Sr2RhVO8 in P-1 | ML-r²SCAN | mean electron effective mass 14.9 m_e
Sr3SiO5 in I4cm | ML-r²SCAN | mean electron effective mass 0.46 m_e
Cs2PaNp3O12 in P-1 | ML-r²SCAN | mean electron effective mass 6.4 m_e
CaScBO4 in P21/m | ML-r²SCAN | mean electron effective mass 2.09 m_e
KTlFe2Br8 in P-1 | ML-r²SCAN+U+rVV10 | mean electron effective mass 27.3 m_e
Cs3VF8 in P63mc | ML-r²SCAN+U | mean electron effective mass 29 m_e
Ge3MoO6 in C222 | ML-r²SCAN+U | mean electron effective mass 1.52 m_e
Nd2NiTiO6 in R-3 | ML-r²SCAN+U | mean electron effective mass 4.6 m_e
Sr2RuIrO6 in R-3 | ML-r²SCAN | mean electron effective mass 1.35 m_e
KZnGaF6 in Imma | ML-r²SCAN | mean electron effective mass 0.54 m_e
CsCuPuS3 in Cmcm | ML-r²SCAN+rVV10 | mean electron effective mass 8.1 m_e
Sr2LuNi2CoO7 in Ima2 | ML-r²SCAN+U | mean electron effective mass 4.9 m_e
CsLiCeTe3 in P21/m | ML-r²SCAN+rVV10 | mean electron effective mass 39 m_e
Al2Se5 in C2/m | ML-r²SCAN+rVV10 | mean electron effective mass 0.35 m_e
Li2CuSbSe4 in I-42m | ML-r²SCAN | mean electron effective mass 0.34 m_e
In3Ga3Fe3Ir3S19 in P-1 | ML-r²SCAN+rVV10 | mean electron effective mass 7.2 m_e